Estimated by a model fitted to DFT

HfO2 (space group Pca21), vacancy of Hf next to interstitial Li; estimated DFT-HSE06 (remark: shallow levels aren't counted); transition level ε(+/0) measured from the VBM: 1.44 eV